Machine-learning estimates, not calculations

tetragonal Mn2Au (001) deposited on hexagonal WC (10-11) by estimated r2SCAN+rVV10 -> work of separation 4 J/m^2
rhombohedral NaN3 (11-20) deposited on cubic PbTiO3 (100) by estimated r2SCAN+rVV10 -> work of separation 0.83 J/m^2
rhombohedral Sb (0001) deposited on cubic InP (111)A by estimated r2SCAN+rVV10 (remark: this method failed a lab check: work of separation) -> work of separation 0.54 J/m^2
cubic YB6 (110) deposited on tetragonal Nb5Te4 (100) by estimated r2SCAN+rVV10 -> work of separation 0.59 J/m^2